GaAs(110) on AlSb(110) by ML-r²SCAN+rVV10 with HSE06 band edges → CBM of GaAs relative to AlSb -0.23 eV
YI3(0001) on GeS(001) by ML-r²SCAN+rVV10 with HSE06 band edges → CBM of YI3 relative to GeS -0.05 eV
BeAl2O4(010) on GaP(110) by ML-r²SCAN+rVV10 with HSE06 band edges → CBM of BeAl2O4 relative to GaP 2.54 eV
AlF3(10-14) on cubic GeTe(100) by ML-r²SCAN+rVV10 with HSE06 band edges → CBM of AlF3 relative to GeTe 2.35 eV
CaGeN2(100) on NaBr(110), fit 2 by ML-r²SCAN+rVV10 with HSE06 band edges → CBM of CaGeN2 relative to NaBr 0.51 eV
SnS(100) on Nb2O5(100) by ML-r²SCAN+rVV10 with HSE06 band edges → CBM of SnS relative to Nb2O5 0.71 eV
VFeSb(110) on KI(100), fit 2 by ML-r²SCAN+rVV10 with HSE06 band edges → CBM of VFeSb relative to KI -0.55 eV
I4/mmm SnF4(001) on P21/c Ag2SiS3(001) by ML-r²SCAN+rVV10 with HSE06 band edges → CBM of SnF4 relative to Ag2SiS3 -1.94 eV
ScAlO3(001) on CuBSe2(101) by ML-r²SCAN+rVV10 with HSE06 band edges → CBM of ScAlO3 relative to CuBSe2 1.17 eV
MgAl2O4(100) on ZnAs2(100) by ML-r²SCAN+rVV10 with HSE06 band edges → CBM of MgAl2O4 relative to ZnAs2 2.48 eV
CdTe(100) on SiC2N4(100) by ML-r²SCAN+rVV10 with HSE06 band edges → CBM of CdTe relative to SiC2N4 -2.66 eV
Ag3PS4(010) on Li2CeN2(0001) by ML-r²SCAN+rVV10 with HSE06 band edges → CBM of Ag3PS4 relative to Li2CeN2 -1.26 eV
BaSi2O5(100) on BAlO3(11-20) (P6_3/mmc) by ML-r²SCAN+rVV10 with HSE06 band edges → CBM of BaSi2O5 relative to BAlO3 0.18 eV
BaTiSi3O9(0001) on ZnGeP2(110) by ML-r²SCAN+rVV10 with HSE06 band edges → CBM of BaTiSi3O9 relative to ZnGeP2 0.47 eV
Fd-3m Co3O4(100) on Cmc21 Gd3GaO6(110) by ML-r²SCAN+rVV10 with HSE06 band edges (remark: 4f levels left out) → CBM of Co3O4 relative to Gd3GaO6 -2.06 eV
Nb2O5(001) on TiNiSn(110), fit 2 by ML-r²SCAN+rVV10 with HSE06 band edges → CBM of Nb2O5 relative to TiNiSn 0.22 eV
P-3m1 MgBr2(0001) on P-3m1 CaMg2N2(0001) by ML-r²SCAN+rVV10 with HSE06 band edges → CBM of MgBr2 relative to CaMg2N2 -2.22 eV
hexagonal BN(0001) on BaTe2(112) by ML-r²SCAN+rVV10 with HSE06 band edges → CBM of BN relative to BaTe2 1.58 eV
RbSmO2(10-14) on BAsO4(100) by ML-r²SCAN+rVV10 with HSE06 band edges (remark: 4f levels left out) → CBM of RbSmO2 relative to BAsO4 2.94 eV
MgF2(101) on CeO2(111) by ML-r²SCAN+rVV10 with HSE06 band edges → CBM of MgF2 relative to CeO2 3.56 eV
PtS(101) on ZnSe(110) by ML-r²SCAN+rVV10 with HSE06 band edges → CBM of PtS relative to ZnSe -0.23 eV
NaErS2(10-14) on Sr3Ti2O7(001), fit 2 by ML-r²SCAN+rVV10 with HSE06 band edges (remark: 4f levels left out) → CBM of NaErS2 relative to Sr3Ti2O7 0.94 eV
InS(010) on WS2(0001) by ML-r²SCAN+rVV10 with HSE06 band edges → CBM of InS relative to WS2 -1.05 eV
P3221 SiO2(01-11) on F-43m InAs(111)A by ML-r²SCAN+rVV10 with HSE06 band edges → CBM of SiO2 relative to InAs 3.71 eV